Estimates from a network trained on simulations for possibly hypothetical materials (not simulated directly).

[ML-r2SCAN with HSE06's shift] amorphous Si-Ca-O-N (cation ratio Si:Ca = 91:9, N/(N+O) = 0.62) (remark: a learned potential made the glass; this method failed a lab check): predicted band gap energy by the Tauc method = 4.9 eV
[ML-r2SCAN with HSE06's shift] amorphous Ag–Ge–Sb–S (12 at.% Ag, 43 at.% Ge, 36 at.% Sb and 9 at.% S) (remark: a learned potential made the glass; this method failed a lab check): predicted band gap energy by the Tauc method = 0.3 eV
[ML-r2SCAN with HSE06's shift] amorphous As40Te43Se17 (remark: a learned potential made the glass; this method failed a lab check): predicted band gap energy by the Tauc method = 0.8 eV
[ML-r2SCAN with HSE06's shift] amorphous Zn–Te–Se (26 at.% Zn, 20 at.% Te and 54 at.% Se) (remark: a learned potential made the glass; this method failed a lab check): predicted band gap energy by the Tauc method = 1.1 eV
[ML-r2SCAN with HSE06's shift] amorphous Sb62Sc38 oxynitride with 45% N (remark: a learned potential made the glass; this method failed a lab check): predicted band gap energy by the Tauc method = 2.7 eV
[ML-r2SCAN with HSE06's shift] amorphous ZrBiTiOx (Zr:Bi:Ti = 71:20:9) (remark: a learned potential made the glass; this method failed a lab check): predicted band gap energy by the Tauc method = 4.1 eV
[ML-r2SCAN with HSE06's shift] amorphous SiZrBOx (Si:Zr:B = 62:26:12) (remark: a learned potential made the glass; this method failed a lab check): predicted band gap energy by the Tauc method = 5.9 eV
[ML-r2SCAN with HSE06's shift] amorphous Bi-Al-O-N (cation ratio Bi:Al = 93:7, N/(N+O) = 0.32) (remark: a learned potential made the glass; this method failed a lab check): predicted band gap energy by the Tauc method = 2.3 eV
[ML-r2SCAN with HSE06's shift] amorphous HfTaTiOx (Hf:Ta:Ti = 57:32:11) (remark: a learned potential made the glass; this method failed a lab check): predicted band gap energy by the Tauc method = 4.5 eV
[ML-r2SCAN with HSE06's shift] amorphous Hf-Ca-O-N (cation ratio Hf:Ca = 90:10, N/(N+O) = 0.18) (remark: a learned potential made the glass; this method failed a lab check): predicted band gap energy by the Tauc method = 4.0 eV
[ML-r2SCAN with HSE06's shift] amorphous Te–Se (31 at.% Te and 69 at.% Se) (remark: a learned potential made the glass; this method failed a lab check): predicted band gap energy by the Tauc method = 0.9 eV
[ML-r2SCAN with HSE06's shift] amorphous As–Sb–Te–S (25 at.% As, 40 at.% Sb, 23 at.% Te and 12 at.% S) (remark: a learned potential made the glass; this method failed a lab check): predicted band gap energy by the Tauc method = 0.5 eV